Machine-learning estimates, not calculations

{"compound": "rhombohedral Bi2Te2S(0001) covered by cubic Nb3Au(100)", "method": "ML-estimated r²SCAN+rVV10", "remark": "this method failed a lab check: work of separation", "work of separation [J m-2]": 2.01}
{"compound": "P42/mnm RuO2(110) on C2/m In2Si2O7(010)", "method": "ML-estimated r²SCAN+rVV10", "remark": "this method failed a lab check: work of separation", "work of separation [J m-2]": 0.87}
{"compound": "cubic TiTc(110) covered by hexagonal Cd(0001)", "method": "ML-estimated r²SCAN+rVV10", "work of separation [J m-2]": 2.37}
{"compound": "tetragonal Sr2Nb5O9(001) covered by TaN(11-20) [P-62m]", "method": "ML-estimated r²SCAN+rVV10", "work of separation [J m-2]": 2.15}